indium uranium oxide In4UO5 (#14)
functional: ML-r²SCAN+rVV10
density ρ: 7.22 g/cm3

P21/m MoTe2(001) on Cmc21 Si2N2O(010)
functional: ML-r²SCAN+rVV10 with HSE06 band edges
remark: this method failed a lab check
EF − Ev at the interface: 2.16 eV